A fitted model's guesses for materials that may not exist:

ML-r²SCAN+rVV10 run on η-Fe2C, (101) slab finished: work function = 4.4 eV
ML-r2SCAN run on Tb-Ni-Al compound Tb2Ni2Al in Cmmm, #65, (110) slab finished: work function = 3.1 eV